Estimates, from a fitted model

For each compound: ML-estimated formation energy [eV/atom]; ML-estimated volume modulus [GPa]; ML-estimated total thermal conductivity [W/(m K)]; ML-estimated linear coefficient of thermal expansion [10⁻⁶ K⁻¹]; ML-estimated Debye θ [kelvins]
P34S11 = -0.16 19 7.3 14.9 260
ZnSi2 = 0.00 80 15.6 9.6 452
Ti2P3 = -1.03 130 8.7 11.1 572
Cd2SrN2 = -0.28 100 6.8 12.4 351
PtSb4 = -0.34 90 4.19 10.9 231
TaPd = -0.34 210 37.5 8.3 293
Be2SO4 [R-3] = -2.30 52 6.4 16.8 572
Ga7BO12 [No. 24] = -2.29 160 4.76 6.5 519